Predictions of a model fitted to DFT (not calculations)

Crystal; Theory; Remark; n-type Schottky barrier [eV]
monolayer WSSe (Se side down) on VN(100); ML-r2SCAN+rVV10 with HSE06 band edges; this method failed a lab check; 0.57
Bi (0001)–1L phosphorene interface; ML-r2SCAN+rVV10 with HSE06 band edges; this method failed a lab check; 0.48
Nb2CS2–1L PtSe2 interface; ML-r2SCAN+rVV10 with HSE06 band edges; this method failed a lab check; 1.39
monolayer ZrSe2 on VN(100); ML-r2SCAN+rVV10 with HSE06 band edges; this method failed a lab check; 0.24
As (0001)–1L BiOBr interface; ML-r2SCAN+rVV10 with HSE06 band edges; this method failed a lab check; -0.14
monolayer HfS2 on In(001); ML-r2SCAN+rVV10 with HSE06 band edges; this method failed a lab check; 0.27
Ir (111)–1L HfS2 interface; ML-r2SCAN+rVV10 with HSE06 band edges; this method failed a lab check; 0.58
monolayer WSi2N4 on ZrSiSe; ML-r2SCAN+rVV10 with HSE06 band edges; this method failed a lab check; 1.98
IrO2 (110)–1L ZrSe2 interface; ML-r2SCAN+rVV10 with HSE06 band edges; this method failed a lab check; 0.71
Re (10-10)–1L PtSe2 interface; ML-r2SCAN+rVV10 with HSE06 band edges; this method failed a lab check; 1.52
monolayer GaSe on Sb(0001); ML-r2SCAN+rVV10 with HSE06 band edges; this method failed a lab check; 0.80
Cu (100)–1L TiS3 interface; ML-r2SCAN+rVV10 with HSE06 band edges; this method failed a lab check; 0.20
TiSe2–1L SnSe2 interface; ML-r2SCAN+rVV10 with HSE06 band edges; this method failed a lab check; 0.40
CoSi2 (110)–1L BiOBr interface; ML-r2SCAN+rVV10 with HSE06 band edges; this method failed a lab check; -0.16
ZrC (100)–1L ZrNCl interface; ML-r2SCAN+rVV10 with HSE06 band edges; this method failed a lab check; 0.05
1T-TaSe2–1L WSi2N4 interface; ML-r2SCAN+rVV10 with HSE06 band edges; this method failed a lab check; 2.01
Ir (100)–1L HfS2 interface; ML-r2SCAN+rVV10 with HSE06 band edges; this method failed a lab check; 0.67
Pd (110)–1L arsenene interface; ML-r2SCAN+rVV10 with HSE06 band edges; this method failed a lab check; 0.98
Sb (01-12)–1L GaSe interface; ML-r2SCAN+rVV10 with HSE06 band edges; this method failed a lab check; 0.86
monolayer MoTe2 on Au(110); ML-r2SCAN+rVV10 with HSE06 band edges; this method failed a lab check; 0.54
Ru (10-11)–1L PbI2 interface; ML-r2SCAN+rVV10 with HSE06 band edges; this method failed a lab check; 0.38
ZrSiS–1L α-In2Se3 (octahedral In down) interface; ML-r2SCAN+rVV10 with HSE06 band edges; this method failed a lab check; -0.18
monolayer MoSe2 on Ti2CCl2; ML-r2SCAN+rVV10 with HSE06 band edges; this method failed a lab check; 0.92
PdBi2–1L InSe interface; ML-r2SCAN+rVV10 with HSE06 band edges; this method failed a lab check; 0.08
In (001)–1L PbI2 interface; ML-r2SCAN+rVV10 with HSE06 band edges; this method failed a lab check; -0.20
Al (100)–1L TiS3 interface; ML-r2SCAN+rVV10 with HSE06 band edges; this method failed a lab check; 0.10
NiAl (110)–1L α-In2Se3 (octahedral In down) interface; ML-r2SCAN+rVV10 with HSE06 band edges; this method failed a lab check; -0.15
Rh (111)–1L ZrSe2 interface; ML-r2SCAN+rVV10 with HSE06 band edges; this method failed a lab check; 0.41
Ag (100)–1L PbI2 interface; ML-r2SCAN+rVV10 with HSE06 band edges; this method failed a lab check; -0.25
Cu (110)–1L PtS2 interface; ML-r2SCAN+rVV10 with HSE06 band edges; this method failed a lab check; 0.99
Tl (10-10)–1L phosphorene interface; ML-r2SCAN+rVV10 with HSE06 band edges; this method failed a lab check; 0.31
graphite–1L GaSe interface; ML-r2SCAN+rVV10 with HSE06 band edges; this method failed a lab check; 1.20